Machine-learning estimates, not calculations

Q: What does ML-r2SCAN+rVV10 give for a W (100) (Pm3̄n)/LaCu₂ (0001) (P6/mmm) junction?
A: The work per unit area to separate the interface into two free surfaces is 4.03 J/m2.

Q: What does ML-r2SCAN+rVV10 give for P21/c LaTaO4(100) on I41/a SrMoO4(001)?
A: The work per unit area to separate the interface into two free surfaces is 0.79 J/m2.

Q: What does ML-r2SCAN+rVV10 give for a TaTe₂ (201̄) (C2/m)/Sr (0001) (P6₃/mmc) junction?
A: The work per unit area to separate the interface into two free surfaces is 1.56 J/m2.

Q: What does ML-r2SCAN+rVV10 give for Pm-3m ZrRu(100) on Fm-3m ErAs(100)?
A: The work per unit area to separate the interface into two free surfaces is 2.84 J/m2.